Learned estimates of DFT results for possibly hypothetical materials

ML-r²SCAN predicts that Au₇Nb₈Sc₇N₄O₂ (P2₁/c) has a permittivity at 633 nm (ε2) of 20. ML-r²SCAN gives Al4Cr3As3Rh2 (Cc) a permittivity at 633 nm (ε2) of 17. ML-r²SCAN predicts that Sr2Cu3Zn4Ga (P-4m2) has a permittivity at 633 nm (ε2) of 15. ML-r2SCAN+rVV10 gives Hf₆CsTe₂ (I4/mmm) a permittivity at 633 nm (ε2) of 13. ML-r²SCAN predicts that Cu₂Ni₆Ru (P6̄m2) has a permittivity at 633 nm (ε2) of 25. ML-r²SCAN predicts that Au₅Ru₄Zn₅Ca₂ (P2₁/m) has a permittivity at 633 nm (ε2) of 24. ML-r2SCAN+rVV10 gives Bi10Te3 (R-3m) a permittivity at 633 nm (ε2) of 48. ML-r²SCAN predicts that Au₉Pd₂₈Mg₃ (Pmmm) has a permittivity at 633 nm (ε2) of 17. ML-r²SCAN gives CoAlPd (I4mm) a permittivity at 633 nm (ε2) of 16. ML-r²SCAN gives Ga₄SnPd (P2₁/m) a permittivity at 633 nm (ε2) of 30. ML-r²SCAN predicts that Ni₉Mn₂Si (P4/mmm) has a permittivity at 633 nm (ε2) of 29. ML-r²SCAN gives Al₄Ni₄Nb₅ (I4/m) a permittivity at 633 nm (ε2) of 25. ML-r²SCAN predicts that Co₁₀ZrLa (Pmmm) has a permittivity at 633 nm (ε2) of 24. ML-r²SCAN predicts that Y6Ni2Ge6Te3Rh (Cmmm) has a permittivity at 633 nm (ε2) of 15. ML-r²SCAN predicts that Nb3GaCu7AsPd2 (P21/m) has a permittivity at 633 nm (ε2) of 23. ML-r²SCAN gives Hg₆Co₇Ca₄ (Im3̄m) a permittivity at 633 nm (ε2) of 19. ML-r²SCAN gives CuSe2 (Pa-3) a permittivity at 633 nm (ε2) of 4. ML-r²SCAN predicts that Ga₃Pd₂Ca₃Ge (P6̄2m) has a permittivity at 633 nm (ε2) of 20. ML-r²SCAN gives Y3MgPd8 (R3m) a permittivity at 633 nm (ε2) of 21. ML-r²SCAN gives Sn₉Ga₃Al₄Ti₂ (C2/m) a permittivity at 633 nm (ε2) of 34. ML-r²SCAN gives VIr₂Si (P4/mmm) a permittivity at 633 nm (ε2) of 22. ML-r²SCAN predicts that Cu₆Mg₂LaSr₃Si₈ (P4̄) has a permittivity at 633 nm (ε2) of 13. ML-r²SCAN predicts that TiWGa2 (Fm-3m) has a permittivity at 633 nm (ε2) of 18. ML-r²SCAN gives BiAl₅Mg₄ (Pmmm) a permittivity at 633 nm (ε2) of 26.